Rough figures, taken from calculations and perturbed at random

- silicon, complex of C substituting for Si and a N atom at an interstitial site: approximate HSE06 E(0/-1) − E_VBM 0.67 eV